Estimates, from a fitted model

Columns: ML-estimated volume per atom [Å³]; ML-estimated Debye temperature [kelvins]; ML-estimated thermal conductivity λ [W/(cm K)]; ML-estimated bulk modulus B [gigapascals]
As1 H1 Ni2 O5, 10.64 450 0.0499 90
F4 Na2 Ti1, 12.83 430 0.0232 53
Rb2LiBiCl6, 28.8 180 0.00438 20
orthorhombic Ag6 Cd1 O4 (Pnna), 15.72 180 0.0124 80
triclinic Al6 Bi9 Na11 (P1̄), 29.1 170 0.0146 27
orthorhombic As3 In1 Sr3 (Pnma), 29.1 240 0.0121 43
VAg(AsS3)2, 20.9 210 0.0101 27
Ca3 N9 Ru2, 12.50 420 0.084 90
Zn₀.₃Cd₂.₇P₂, 22.5 230 0.0210 65
Ni7 Yb2, 13.56 310 0.213 150
Sb1 Zr3, 22.4 210 0.073 100
Fe3 K7 O8, 17.72 310 0.0208 45
tetragonal Bi8 Ni8 S1 Zr1 (P4), 19.88 190 0.055 75
Cl1 Ni2 Ti4, 15.11 380 0.0288 130
Sr2TiC2H13NO12, 9.80 370 0.0108 32
S17 Sr2 Ta6, 22.1 230 0.0183 46
Bi1 Cd1 O5 Ta1, 13.72 320 0.0144 110
Hf5 Ni9 P7, 13.19 400 0.0329 180
Bi3 Br1 O8 Si2, 15.37 320 0.0162 63
Br1 Er1 O8 Se2, 15.26 280 0.0167 47
H5 O8 Rb6 Sm1, 16.90 230 0.0095 29
Tm2MgPd2, 21.2 210 0.210 90
Cl12 Mn5, 23.4 220 0.0211 20
monoclinic GaH₅C₂SCl₃ (P2₁/c), 16.16 180 0.0130 9
Al1 Li7 Y12, 28.7 250 0.0154 36
monoclinic C1 F2 N2 Sr2 (C2/m), 16.55 290 0.0297 62
AlNiH₆Br₃C₂, 15.74 190 0.0178 11
Co1 Fe3 Sb8, 20.4 330 0.0332 100
Ca6 Cu1 H2 O20 Te4, 12.06 450 0.0236 100
Pd1 S4 Sn1, 20.5 250 0.108 40
Co1 Fe1 O3, 9.50 580 0.111 220
Cs1 Cu1 Nd1 Te3, 34.4 150 0.0076 25